Surrogate-model predictions for known or invented materials (not calculations).

Crystal  Space group  Theory  Remark  Highest optical phonon frequency at Γ [cm^-1]
FeSn2(LaO3)2  C2/m, No. 12  ML-r2SCAN+U+rVV10  without LO-TO splitting  567
Ba3Be3AlSb6P3  Cmce  ML-r²SCAN  without LO-TO splitting  552
KAlGeO4  P6_3, No. 173  ML-HSE  without LO-TO splitting  993
TlSb(BO3)2  R-3, No. 148  ML-r²SCAN  without LO-TO splitting  1296